# A fitted model's guesses for known or invented materials

* La$_2$CoGa$_2$ (space group #149): ML-r²SCAN bulk modulus B 58 GPa
* KOsBeH$_7$ (space group #2), H/Os site exchange, charge: 0: ML-r2SCAN+rVV10 formation energy of a close antisite pair 2.89 eV
* amorphous titanium tantalum silicon oxide (Ti$_{0.83}$Ta$_{0.1}$Si$_{0.07}$O$_{2.05}$): an ML model of a learned potential density 4.52 g/cm3
* CaHfO$_3$/K$_{0.5}$Ag$_{0.5}$Nb$_{0.75}$Sb$_{0.25}$O$_3$ heterojunction (substrate: GdScO$_3$(001)): an ML model of a dielectric-dependent hybrid + spin-orbit coupling (remark: this method failed a lab check) valence-band offset (CaHfO$_3$ minus K$_{0.5}$Ag$_{0.5}$Nb$_{0.75}$Sb$_{0.25}$O$_3$) -0.47 eV
* SrGa$_3$Sn (space group #44), Sn/Ga site exchange, charge: 0: ML-r²SCAN formation energy of a close antisite pair 0.32 eV
* NiMnAl$_2$O$_6$ (space group #2): ML-HSE high-frequency relative permittivity 4.59
* ZnLaS4 (space group Pmma), (100) surface: ML-r²SCAN work function φ 4.90 eV
* amorphous Sb31As9Ge10Se50: ML-r²SCAN (remark: a learned potential made the glass) dielectric constant κ (static) 20.7